formula & space group & case & functional & remark & result \\
\hline
ordered CaTe0.5Se0.5 & P4/mmm, tetragonal & - & ML-r2SCAN+rVV10 & - & average electron effective mass 0.4 mₑ \\
IrSn on amorphous Al2O3 & - & - & ML-r2SCAN & a learned potential made the glass; this method failed a lab check & Φm,eff 4.4 eV \\
ZnSiP2 (110) surface & I-42d, tetragonal & - & an ML model of the study of adsorption in HSE06 (starting from r2SCAN's structures) & - & adsorption energy E_ads of CO calculated with the HSE06 hybrid functional -0.3 eV \\
BeMgTe2 & I-42d, tetragonal & Be self-interstitial (Be_i), under the most favorable growth conditions for the defect & ML-r2SCAN+rVV10 with HSE06 band edges & further charges may be stable & energy of defect formation with the Fermi level at the gap centre 2.7 eV \\
InGaN (In content 25%)/AlGaN (Al content 18.75%) heterostructure, coherently strained to (0001)-oriented Al0.1875Ga0.8125N & - & - & ML-HSE06+SOC & this method failed a lab check & Ec(Al0.1875Ga0.8125N) - Ec(In0.25Ga0.75N) 0.9 eV \\
ScPb2I4Cl3 & P-4, tetragonal & - & ML-HSE06 & - & optical dielectric constant 4.8 \\
Li2InAsO2N2 & Pmn2_1, orthorhombic & - & ML-r2SCAN, without spin-orbit coupling, over all directions & - & average electron effective mass 0.4 mₑ \\
ordered In0.5Al0.5N & I-42d, tetragonal & substitutional Mg on the In site (Mg_In) & ML-r2SCAN with HSE06 band edges & further charges may be stable & (0/−) level relative to the valence band maximum 0.6 eV \\
amorphous Sn85Ga9W3Ge3 oxide & - & - & ML-r2SCAN+rVV10 & a learned potential made the glass & Young's modulus 124 GPa \\
Fd-3m MgAl2O4(100) on C2/m Sc2Ge2O7(010) & - & - & ML-r2SCAN+rVV10 & this method failed a lab check & work of separation 2.5 J/m² \\
Zn0.1875Mg0.8125S/Zn0.875Cd0.125Se on GaAs(001) & - & - & ML-HSE06+SOC & this method failed a lab check & Ev(Zn0.1875Mg0.8125S) - Ev(Zn0.875Cd0.125Se) -1.5 eV \\
La3Au on a HfSiO4 substrate & - & - & ML-r2SCAN & a learned potential made the glass; this method failed a lab check & Φm,eff 3.7 eV \\
Pt & P63/mmc & dilute Si solute & ML-r2SCAN & - & enthalpy of solution from the pure element -1.5 eV \\
Bi2O3(SeO4) & P1, triclinic & - & ML-HSE06 & - & optical dielectric constant 4.6 \\
AlAs/In0.3125Ga0.6875As0.8125P0.1875 heterostructure, coherently strained to (001)-oriented InP & - & - & ML-HSE06+SOC & this method failed a lab check & Ec(In0.3125Ga0.6875As0.8125P0.1875) - Ec(AlAs) -0.5 eV \\
Cs2HgBr3Cl & Immm, orthorhombic & - & ML-r2SCAN+rVV10 & - & effective mass of holes 0.8 mₑ \\
Ni8Fe2Sb & C2/m, monoclinic & - & ML-r2SCAN & - & formation enthalpy 0.0 eV per atom \\
PtWO4 (100) surface & I4_1md, tetragonal & from the bulk band edges & ML-HSE06 & - & ionization potential 6.4 eV \\
hexagonal BeO(11-20) on a rhombohedral Ba3W2O9(11-23) substrate & - & - & ML-r2SCAN+rVV10 & this method failed a lab check & work of separation 0.7 J/m² \\
Si34H22Br4 & P-1, triclinic & - & ML-r2SCAN+rVV10 & - & effective mass of holes 1.1 mₑ \\
Ca4N2Te & Cmcm, orthorhombic & - & ML-r2SCAN & - & static dielectric constant ε0 21 \\
Rb3Nb6SBr17 & C2/c, monoclinic & - & ML-r2SCAN+rVV10 & - & effective mass of holes 6 mₑ \\
a-As17Ge29Se13Te41 & - & - & ML-r2SCAN & a learned potential made the glass & static k value 20 \\
largely disordered BeZr on an Al2O3 substrate & - & - & ML-r2SCAN & a learned potential made the glass; this method failed a lab check & Φm,eff 3.6 eV \\
Ge/Si0.375Ge0.59375Sn0.03125 heterostructure, coherently strained to (001)-oriented Si0.9375Ge0.0625 & - & - & ML-HSE06+SOC & this method failed a lab check & Ev(Ge) - Ev(Si0.375Ge0.59375Sn0.03125) 0.3 eV \\
Rb6TaCr2O9 & Cmce, orthorhombic & - & ML-r2SCAN & - & modulus of rigidity 17 GPa \\
DyInP4 & Pbam, orthorhombic & - & ML-r2SCAN & without LO-TO splitting & highest phonon wavenumber at q = 0 (without LO–TO splitting) 430 cm⁻¹ \\
GaAs/In0.125Al0.4375Ga0.4375P heterostructure, coherently strained to (001)-oriented AlAs0.5625P0.4375 & - & - & ML-HSE06+SOC & this method failed a lab check & Ev(GaAs) - Ev(In0.125Al0.4375Ga0.4375P) 0.8 eV \\
Cu2HgGeOS3 & Cm, monoclinic & - & ML-r2SCAN & - & directionally averaged lattice thermal conductivity κl at room temperature for a monoisotopic composition (Peierls–Boltzmann equation, r2SCAN) 1.3 W/mK \\
Ca3Ti2O7 & Fmm2, orthorhombic & substitutional Ga on the Ti site (Ga_Ti) & ML-HSE06 & further charges may be stable & (0/−) level relative to the valence band maximum 0.6 eV \\
Ca2CrRe2O12 & Pba2, orthorhombic & - & ML-DD-r2SCANH with spin-orbit coupling & - & predicted electronic band gap 5.9 eV \\
Mg5Nb4O15 & P1 & - & ML-r2SCAN & - & ε∞ (r2SCAN) 4.4 \\